Formula, Symmetry, Theory, Result
(001) NaLu2F12 surface, P-1, ML-r²SCAN+D4, VBM depth below vacuum 9.33 eV
(100) LiCu2Ir2Al7 surface, P4/mmm, ML-DFT-r2SCAN, E_vac − E_F 4.17 eV